Learned estimates of DFT results for real and hypothetical materials:

ML-r²SCAN+rVV10 gives a neutral Te vacancy in SnMgLi$_{2}$Te$_{4}$ (I$\bar{4}$2m) (Te-rich) an energy of formation of 1.76 eV.